compound, theory, remark, band offset CBM(La2O3) − CBM(SiGe3) [eV]
a-La2O3 in contact with SiGe3, ML-r2SCAN with hybrid band edges, a learned potential made the glass; this method failed a lab check, 2.43